Machine-learning estimates, not calculations

crystal  method  work of separation [J/m²]
TiRe(111) (Pm-3m) deposited on NbB2(10-11) (P6/mmm)  ML-r2SCAN+rVV10  4.15